Surrogate-model predictions

crystal	theory	remark	result
ZrRu (111) [Pm-3m] on top of Ti<sub>2</sub>C (111) [Fd-3m]	estimated r²SCAN+rVV10	-	interface separation energy 4.6 J/m²
Pm-3m TiRe(111) on I4/mmm RbAgO(110)	estimated r²SCAN+rVV10	this method failed a lab check: work of separation	interface separation energy 1.9 J/m²
CoSi (100) [P2<sub>1</sub>3] on top of LiPb (10-11) [R-3m]	estimated r²SCAN+rVV10	-	interface separation energy 1.7 J/m²
TbZn (111) [Pm-3m] on top of Ti<sub>3</sub>O (0001) [P-31c]	estimated r²SCAN+rVV10	-	interface separation energy 3.3 J/m²
PbTiO<sub>3</sub> (100) [P4mm] on top of KYS<sub>2</sub> (0001) [R-3m]	estimated r²SCAN+rVV10	-	interface separation energy 0.5 J/m²
Ni(111) on Sr-ended SrMoO3(001) (cubic perovskite structure)	estimated r²SCAN+rVV10	this method has passed no lab check, and failed one on pairs that react	work of interfacial separation per unit area 1.5 J/m²
Pt (110) [Fm-3m] on top of LiGa (111) [Fd-3m]	estimated r²SCAN+rVV10	-	interface separation energy 3.9 J/m²
LaS (100) [Fm-3m] on top of MoP (10-11) [P-6m2]	estimated r²SCAN+rVV10	-	interface separation energy 2.4 J/m²